Properties predicted by machine learning (not first-principles results):

ML-r2SCAN run on CaSrPt2Ga4 (Amm2) finished: absorption of a small sphere in water (700 to 1350 nm) = 5.82 μm²/μm³
ML-r2SCAN run on Ru2Ge (Pnma) finished: absorption of a small sphere in water (700 to 1350 nm) = 3.23 μm²/μm³
ML-r2SCAN run on Si15Ni3As30P10Rh2 (P2/m) finished: absorption of a small sphere in water (700 to 1350 nm) = 2.83 μm²/μm³
ML-r2SCAN run on Sc2Zn2Ge3Sb3Os7 (P4/nmm) finished: absorption of a small sphere in water (700 to 1350 nm) = 4.77 μm²/μm³
ML-r2SCAN run on Mg3Sc18Zn10Pd5 (Pm) finished: absorption of a small sphere in water (700 to 1350 nm) = 5.91 μm²/μm³
ML-r2SCAN run on Cu2As (Pnma) finished: absorption of a small sphere in water (700 to 1350 nm) = 7.14 μm²/μm³
ML-r2SCAN run on Y2MgGa6CuRh (I-42m) finished: absorption of a small sphere in water (700 to 1350 nm) = 4.94 μm²/μm³
ML-r2SCAN run on TaVSb4 (P63/m) finished: absorption of a small sphere in water (700 to 1350 nm) = 3.22 μm²/μm³